LaNbO4 (C2/c), substitutional P impurity at the O site; ML-r²SCAN with HSE06 band edges (remark: further charges may be stable); transition level above valence band (0/-1): 3.1 eV